Estimates from a network trained on simulations for real and hypothetical materials (not simulated directly):

MgSe4Tm2 spinel
functional: ML-r2SCAN meta-GGA
effective mass of a hole (m*h): 0.88 mₑ

As16Hg3Mg (space group No. 7)
functional: ML-r2SCAN meta-GGA
effective mass of a hole (m*h): 0.65 mₑ

RbGd(CO3)2 (space group Pmc21), (010) surface
functional: ML-r2SCAN meta-GGA
valence band maximum below the vacuum level: 5.54 eV

LiBa2Cu3O6 (space group Fmmm), (101) surface, from the bulk band edges
functional: ML-HSE06 hybrid DFT
valence band maximum below the vacuum level: 5.20 eV

Au4SiSr2Zn3 (space group No. 115)
functional: ML-r2SCAN meta-GGA
shear modulus of elasticity: 18.5 GPa

CaNi4O8 (space group No. 166), (01-15) face, from the bulk band edges
functional: ML-HSE06 hybrid DFT
valence band maximum below the vacuum level: 6.85 eV

Ir2RuSn7 (space group No. 139)
functional: ML-r2SCAN meta-GGA
estimated band gap: 0.00 eV

Hf4Ru5Ti (space group No. 123)
functional: ML-r2SCAN meta-GGA
estimated band gap: 0.00 eV

MnO7P2Sr (space group No. 20)
functional: ML-PBE0
ε∞: 2.63

BeAl2O4(101) covered by CuAu(101)
functional: ML-r2SCAN+rVV10 with HSE06 band edges
n-type Schottky barrier height: 4.99 eV

AsSbU (space group No. 129), (001) face
functional: an ML model of the study of adsorption in HSE06+D4 (starting from r2SCAN's structures)
hydrogen adsorption energy E_ads at the HSE06-D4 level: 0.07 eV

Ga2Te4Zn (space group No. 82), chromium incorporated on the zinc sublattice
functional: ML-HSE06 hybrid DFT
remark: further charges may be stable
acceptor ionization energy (0/−): 1.02 eV